Estimated by a model fitted to DFT

## baddeleyite-type HfO2, Nb_Hf–Te_O center
estimated HSE06 results
E_b ((Nb_Hf–Te_O)[-1] formed from Nb_Hf[-1] + Te_O[0], energy released on pairing): 0.83 eV